Predictions of a model fitted to DFT for materials that may not exist (not first-principles results).

When Mg6Al24InCu2 (space group P-42m, tetragonal) is calculated with ML-r2SCAN, the plasma frequency is 6.2 eV.
We ran ML-r2SCAN on amorphous In2O3-MgO-B2O3-Ga2O3 (26.1 mol% MgO, 11.3 mol% B2O3 and 8.7 mol% Ga2O3, balance In2O3) (remark: a learned potential made the glass) and found that its static dielectric constant is 14.
When interstitial Cu in Sr2BiAlSe5 (space group Cmc21) is calculated with an ML model of the study of a defect (r²SCAN+rVV10, against HSE06's band edges) (remark: further charges may be stable), the defect's formation energy in mid-gap, under the growth that favours it is 0.8 eV.
We ran ML-r2SCAN on GdTi6NbO16 (space group P1, triclinic) and found that its predicted band gap is 3.0 eV.
We ran ML-r²SCAN+rVV10 on the Rb6Sn3Te4S3O2(11-1) surface (space group Cc, monoclinic) and found that its ionization potential is 4.4 eV.
We ran ML-r²SCAN and r²SCAN+rVV10 on Fr2Bi2Pb3Se8 (space group C2/c, monoclinic) and found that its electronic permittivity is 10.
When Zr14Al2Mo2PbO37 (space group P-1) is calculated with ML-r2SCAN, the hole mass is 20 m_e.
When a neutral selenium vacancy defect in Sr2Ac2SiTe2Se (space group R-3m, rhombohedral) (Se-rich limit) is calculated with ML-r²SCAN+rVV10, the formation energy is 5.2 eV.
When the (11-1) surface of Ga2S3 (space group C2/m) (from the bulk band edges) is calculated with ML-HSE06, the ionization potential is 6.8 eV.
When an Al0.1875Ga0.8125As0.3125P0.6875/InxGa1−xP (x = 0.125) heterostructure, pseudomorphic on GaP0.5Sb0.5(001) is calculated with ML-HSE06 + spin-orbit coupling (remark: this method failed a lab check), the electron barrier from the first layer into the second is 0.0 eV.
We ran ML-r2SCAN on Si7NiW7C (space group Pm-3m) and found that its bulk modulus is 267 GPa.
We ran ML-r²SCAN+rVV10 on the Sn5TeS4(203) surface (space group C2/m, monoclinic) and found that its work function is 4.1 eV.